MgN$_{0.1}$S$_{0.86}$/SiGe heterojunction | ML-r2SCAN with hybrid band edges (remark: a learned potential made the glass; this method failed a lab check) | conduction-edge offset (Mg$_1$S$_{0.86}$N$_{0.1}$ minus SiGe): 1.56 eV
PtTa$_2$Nb (space group P4/mmm, No. 123) | ML-r2SCAN meta-GGA | unscreened plasma frequency: 5.55 eV
non-crystalline Al-Si-Y-Ti-O (cation ratio Al:Si:Y:Ti = 57:33:8:2) | ML-r2SCAN meta-GGA (remark: a learned potential made the glass) | E$_{form}$: -3.11 eV per atom
Ba$_2$SiSe$_4$ (space group Ama2, No. 40) | ML-r2SCAN+rVV10 | E$_{form}$: -1.68 eV per atom
GaCdAgS$_3$ (space group I-42d, No. 122) | ML-r2SCAN+rVV10 | predicted E$_{gap}$: 1.34 eV
Cs4CoNiHg2Cl12 (space group I4/mmm) | ML-r2SCAN+rVV10 | predicted E$_{gap}$: 0.80 eV
Mn$_2$O$_5$ (space group P-3, No. 147) | ML-r2SCAN+U+rVV10 | E$_{form}$: -1.21 eV per atom
Sn$_2$Ni$_3$As$_2$ (space group R-3m, No. 166), (0001) slab | ML-r2SCAN meta-GGA | E$_{surf}$: 0.55 J m⁻²